Rough figures, taken from calculations and perturbed at random

Q: What does approximate HSE06 hybrid DFT give for interstitial C next to interstitial F in 4H-SiC (P63mc) (remark: the host may rearrange around C_i–F_i(+3); the host may rearrange around C_i–F_i(+1))?
A: The (+1/+3) thermodynamic transition level above the valence band edge is 0.86 eV.

Q: What does approximate r2SCAN meta-GGA give for interstitial carbon diffusion in gallium oxide (Ga₂O₃) (C2/m, No. 12) (β-phase, neutral)?
A: The Em along [0 1 0] is 2.38 eV.

Task: estimate the approximate HSE06 hybrid DFT result for Sr on Hf's site next to Sr on Hf's site in HfO2 (Pca21).
Answer: E_bind (EF at the CBM, positive if bound) -0.66 eV

Task: estimate the approximate HSE06 hybrid DFT result for the (Cl_O–Va_O) defect complex in monoclinic ZrO₂.
Answer: (+2/+3) thermodynamic transition level above the valence band edge 3.6 eV